Approximate values from a learned model (not simulated directly).

Q: What does ML-DFT-r2SCAN give for La2PrAl4B2Ir2 (space group Fddd, No. 70) (remark: 4f levels left out)?
A: The predicted band-gap energy is 0.00 eV.

Task: estimate the ML-r²SCANh result for Ca5VP4 (space group R-3m).
Answer: low-frequency dielectric constant 15.9